Estimates, from a fitted model

For each compound: ML-estimated polycrystalline bulk modulus [GPa]; ML-estimated modulus of elasticity [GPa]; ML-estimated nanoindentation hardness [GPa]; ML-estimated volume per atom V₀ [Å³]
MgZrF₆ is 54 100 3.61 15.60
WSn₄ [P6₃/mmc, #194] is 79 108 2.71 23.4
GdGa₀.₀₄B₃.₉₆ is 178 307 19.0 10.37
HfN₀.₇₂₇₅H₀.₂₄₂₅O₀.₂₃ is 235 333 20.8 11.46
Ca₀.₈Na₀.₂Fe₂As₂ is 66 76 3.82 17.44
SrCr₂Fe₂P₄ is 98 167 7.9 15.24
Ti0.78Ta0.22O2 is 209 252 10.7 10.65
Ta23C6 is 241 299 7.5 15.27